Machine-learning estimates, not calculations

| formula | symmetry | system | theory | remark | result |
|---|---|---|---|---|---|
| monoclinic HfO2 | P21/c | La on Hf's site next to interstitial O | ML-DFT-HSE06 | shallow levels aren't counted | (+1/0) defect level above the top of the valence band 1.22 eV |
| 4H-SiC | - | defect pair of substitutional vanadium on the Si site and an interstitial Cr atom | surrogate DFT-HSE06 | shallow levels aren't counted | (+2/+1) defect level above the top of the valence band 0.53 eV |